Properties predicted by machine learning for possibly hypothetical materials.

ML-r²SCAN run on Th5CSb3 in P6_3/mcm, #193 finished: elastic shear modulus = 43.9 GPa
ML-HSE run on MnCr2Ti3(SbO4)6 in P1, #1 finished: predicted VBM–CBM gap = 2.07 eV
ML-r²SCAN with HSE06 band edges run on MgZnSeS in R3m, Al on Mg's site, in the growth that favours it most (remark: further charges may be stable) finished: defect formation energy at mid-gap = -0.39 eV
ML-r²SCAN run on Rh, dilute Al dopant finished: solution energy referenced to the solute's elemental chemical potential = -2.01 eV
ML-r²SCAN run on crystalline ZrWN2 in contact with ZrO2, with 4.5 interfacial O atoms per nm² (remark: a learned potential made the glass) finished: work of separation W_sep without relaxation = 4.98 J m⁻²
ML-r²SCAN run on Ti3V7In2C6 in P-3m1 (remark: without LO-TO splitting) finished: highest-frequency Γ mode without LO–TO splitting = 730 cm-1
ML-r²SCAN run on Mg2Fe4SiTe9 in Ama2, #40 finished: elastic shear modulus = 11.6 GPa
ML-HSE06 + spin-orbit coupling run on interface of SiGe (Ge fraction 0.3125) with SiSn (Sn fraction 0.03125) on GaAs(001) (remark: this method failed a lab check) finished: valence band offset (Si0.6875Ge0.3125 relative to Si0.96875Sn0.03125) = 0.12 eV